ML-r2SCAN with HSE06 band edges gives Te at the As position (Te_As) in AuGeAs (C2) (growth conditions giving the lowest defect formation energy) (remark: further charges may be stable) a defect formation energy ΔHD,q (q = +1, EF = EV) of 0.20 eV. ML-r2SCAN with HSE06 band edges gives vanadium at the Mg position in lithium niobate-type MgGeO₃ (growth conditions giving the lowest defect formation energy) (remark: further charges may be stable) a defect formation energy ΔHD,q (q = +1, EF = EV) of -2.76 eV. ML-r2SCAN with HSE06 band edges gives a H interstitial defect (Hᵢ) in Mg₂(BO₃)F (Pnma) (growth conditions giving the lowest defect formation energy) (remark: further charges may be stable) a defect formation energy ΔHD,q (q = +1, EF = EV) of -1.50 eV. ML-r2SCAN with HSE06 band edges predicts that a Ni vacancy (V_Ni) in Bi₁₁NiF₃₆ (C2) (growth conditions giving the lowest defect formation energy) (remark: further charges may be stable) has a defect formation energy ΔHD,q (q = +1, EF = EV) of 2.71 eV.